orthorhombic Al10InGa3Te20 (Fdd2)
functional: ML-r²SCAN+rVV10
modulus of rigidity (G): 15 GPa